Estimates, from a fitted model

What's the ML-estimated compression modulus of V₆YbSiC₄? It's 197 gigapascals.

What's the ML-estimated compression modulus of Zr₀.₁Ti₀.₉₄Zn₁.₉₂O₄? It's 192 gigapascals.

What's the ML-estimated compression modulus of Rb₃Lu₃MnF₁₄? It's 64 gigapascals.

What's the ML-estimated compression modulus of Hf₂Zr₈SnC₉? It's 153 gigapascals.